Neural-network predictions for real and hypothetical materials (not calculations):

When RuCu2Ti3 (P4/mmm) is calculated with ML-DFT-r2SCAN, the lowest principal unscreened plasma frequency is 2.78 eV. When InSnRh2 (Pmc21) is calculated with ML-DFT-r2SCAN, the lowest principal unscreened plasma frequency is 2.64 eV. We ran ML-r2SCAN+rVV10 on Ca8SiAs3Sb4 (R-3m) and found that its lowest principal unscreened plasma frequency is 1.60 eV. When ScCu2Au (P4/mmm) is calculated with ML-DFT-r2SCAN, the lowest principal unscreened plasma frequency is 4.75 eV. We ran ML-DFT-r2SCAN on PtNi3La2P4 (P-4m2) and found that its lowest principal unscreened plasma frequency is 2.55 eV. We ran ML-DFT-r2SCAN on GaCuAuMg (P4mm) and found that its lowest principal unscreened plasma frequency is 7.36 eV. When Au2Ag5Sb5 (C2/m) is calculated with ML-DFT-r2SCAN, the lowest principal unscreened plasma frequency is 3.83 eV. When Pd3Ir4Cu12Mg3Ca3 (P31m) is calculated with ML-DFT-r2SCAN, the lowest principal unscreened plasma frequency is 2.48 eV. When Pt21Pd3Zn8Sc32 (R-3m) is calculated with ML-DFT-r2SCAN, the lowest principal unscreened plasma frequency is 2.44 eV. When SrAu6Al4 (P-6m2) is calculated with ML-DFT-r2SCAN, the lowest principal unscreened plasma frequency is 4.95 eV. When Sr2Ir3GaSi4 (P-4m2) is calculated with ML-DFT-r2SCAN, the lowest principal unscreened plasma frequency is 2.45 eV. We ran ML-DFT-r2SCAN on Pd4CuLa2Ge3 (P-4m2) and found that its lowest principal unscreened plasma frequency is 2.94 eV. We ran ML-DFT-r2SCAN on CuRh3Ba2 (R-3m) and found that its lowest principal unscreened plasma frequency is 2.28 eV. When Sn3SbTeSe (P21/m) is calculated with ML-r2SCAN+rVV10, the lowest principal unscreened plasma frequency is 2.19 eV. When Au4Ba2GeSi3 (P-4m2) is calculated with ML-DFT-r2SCAN, the lowest principal unscreened plasma frequency is 3.66 eV. When Ag4Sc2YSi4 (Immm) is calculated with ML-DFT-r2SCAN, the lowest principal unscreened plasma frequency is 2.08 eV.